README: all listed values are machine-learned estimates of what the stated method would give and should not be cited as calculations or measurements. Some random noise has been added.

For a single zirconium interstitial sitting between the Mo3Ge film and the silicon(001) surface (remark: an idealized interface), ML-estimated r2SCAN gives the segregation energy per dopant atom as -3.41 eV.
ML-estimated HSE06 pair binding energy (energy released on pairing) for neutral pair from neutral constituents for the Hf-Cu pair (Hf_{i}–Cu_{Si}) in Si: 2.2 eV.
Checked the ML-estimated r2SCAN segregation energy (energy change on moving the dopant from inside the semiconductor to its most stable interface site) for a single magnesium atom replacing Si at the boundary between silicon(111) and a film of scandium monosilicide (CrB type) (remark: an idealized interface) and got -2.0 eV.
The ML-estimated HSE06 value of the Eb (positive means attraction) for neutral defects for the Agᵢ–Scᵢ center in rhombohedral lanthanum aluminate (R3̄c, rhombohedral) is 0.51 eV.
ML-estimated HSE06 predicts the incremental binding energy (separate cluster and interstitial minus the combined complex, all neutral) for a single manganese interstitial trapped by a single Ga2V defect in Si to be 2.24 eV.
Modelling zinc on the Si sublattice at the interface of HfO1.22N0.52 on SiGe(001) (remark: an idealized interface; a learned potential made the glass) with ML-estimated r2SCAN, one finds that the best-site segregation energy (interface minus semiconductor interior) is -0.8 eV.
The short answer is that the ML-estimated HSE06 E_b (neutral defects, isolated defects minus complex) for the Si–vacancy complex (Si(Se)–V(Se)) in cubic SeZn is about 2.6 eV.
Method: ML-estimated r2SCAN; property: work of separation; structure: V-terminated vanadium diboride (0001) coated with gold(001), with 4.3e14 manganese atoms per square centimetre at the boundary (remark: not checked against measurements); value: about 3.6 J/m².
In ML-estimated r2SCAN, the segregation energy (final minus initial energy as the dopant leaves the semiconductor interior for the best interface site) associated with one nitrogen atom in place of a host Ge atom at an interface site in the Mo3Ge (A15)/germanium(001) stack (remark: an idealized interface) is -1.9 eV.
The E_b for neutral pair from neutral constituents (> 0 is attractive) obtained with ML-estimated HSE06 for the (Al_Si–Sb_Ge) defect complex in zinc-blende Si0.5Ge0.5 (F-43m, ordered alloy) is 1.53 eV.
The ML-estimated r2SCAN value of the interface segregation energy (lowest-energy interface site minus semiconductor bulk site) for one nickel atom in an interstitial position at the silicon(111) face beneath a layer of yttrium monotelluride (relaxed from COD 9008769) (remark: an idealized interface) is -1.1 eV.
The table lists the ML-estimated HSE06 binding energy (positive if they attract) (between neutral defects) for a Pt interstitial complexed with substitutional Ta in Si as 2.87 eV.
The bulk-to-interface transfer energy (dopant energy at the best interface site minus that in the semiconductor) for the zinc interstitial sitting between the trinickel silicide film and the germanium(110) surface (remark: an idealized interface), according to ML-estimated r2SCAN, is about -2.35 eV.
When a defect pair in molybdenum ditelluride monolayer with an adsorbed carbon atom next to the oxygen-on-Mo substitution is treated with ML-estimated HSE06, the pair dissociation energy (energy needed to split the neutral pair into isolated neutral defects) is about 1.5 eV.
Entry for the sodium interstitial placed at the HfRh3-on-silicon(111) interface (remark: an idealized interface): ML-estimated r2SCAN bulk-to-interface segregation energy = -1.7 eV.
